Values estimated by a neural network for known or invented materials.

| Compound | Space group | Functional | Remark | Maximum zone-center phonon frequency (no LO-TO splitting) [cm-1] |
|---|---|---|---|---|
| La4PtN2Te2 | C2/m | ML-r²SCANh | without LO-TO splitting | 495 |